Estimates, from a fitted model

Columns: ML-estimated band gap [eV]; ML-estimated thermal conductivity [W m⁻¹ K⁻¹]; ML-estimated bulk modulus K [GPa]; ML-estimated Youngs modulus [gigapascals]; ML-estimated formation enthalpy [eV/atom]
BeSnAs2, 1.20 11.1 70 103 -0.19
R-3c Ce15Ga7.84Fe0.16N25, 2.41 5.3 150 188 -1.44
IrP2O6.79Se0.21, 2.70 5.9 67 101 -1.84
ScHg2AgSe4, 1.04 0.50 47 38.4 -0.71
Zn1.007Te0.945Sb0.0294As0.0196, 2.02 6.4 49 60 -0.58
Rb2BiTeBr9, 2.31 0.282 12 14.9 -1.02
Lu0.54B0.46VO4, 3.34 5.3 140 132 -2.84
BaNdCuS3, 2.23 1.15 56 76 -1.93